Estimates from a network trained on simulations

With ML-DFT-r2SCAN, we obtain for Y$_3$IrZn$_5$ (P$\bar{6}$2m, hexagonal) a minimum principal-axis bare plasma energy ħω_p,min of 3.12 eV.
With ML-DFT-r2SCAN, we obtain for ZrAgIr$_2$ (P4/mmm, tetragonal) a minimum principal-axis bare plasma energy ħω_p,min of 4.20 eV.
With ML-DFT-r2SCAN, we obtain for Zr$_8$O$_3$N (C2/m, monoclinic) a minimum principal-axis bare plasma energy ħω_p,min of 2.47 eV.
With ML-r2SCAN+rVV10, we obtain for Ca$_5$Gd$_2$Ga$_2$Ge$_3$Bi$_9$ (R3m, rhombohedral) a minimum principal-axis bare plasma energy ħω_p,min of 1.12 eV.
With ML-DFT-r2SCAN, we obtain for Ca2PdO4 (I4/mmm) a minimum principal-axis bare plasma energy ħω_p,min of 0.56 eV.
With ML-DFT-r2SCAN, we obtain for SrPt$_4$Ga$_2$ (P4$_2$/mnm, tetragonal) a minimum principal-axis bare plasma energy ħω_p,min of 3.69 eV.
Calculations on VIrSi (Pnma, orthorhombic) with ML-DFT-r2SCAN yield a minimum principal-axis bare plasma energy ħω_p,min of 0.99 eV.
With ML-DFT-r2SCAN, we obtain for Zr8Nb3C3Se10 (Imm2) a minimum principal-axis bare plasma energy ħω_p,min of 0.78 eV.